the Y-Mn-Pd compound YMnPd$_{2}$ in Fm-3m was studied in ML-DFT (r2SCAN), where its volume equals 18.1 Å³ per atom. TlAgSi₂O₆ in P1 was studied in ML-DFT (r2SCAN), where its volume equals 13.0 Å³ per atom.